Learned estimates of DFT results for known or invented materials (not calculations)

[ML-r²SCAN] Cd2SiO4 (space group Fddd), (010) surface: surface energy = 0.89 J/m2